Output of a DFT surrogate for possibly hypothetical materials (not first-principles results).

compound  space group  case  theory  ΔEf [eV]
monoclinic Na2NpPuS4  P2/m  neutral vacancy on the S sublattice (V_S), S-rich regime  ML-DFT-r2SCAN  4.55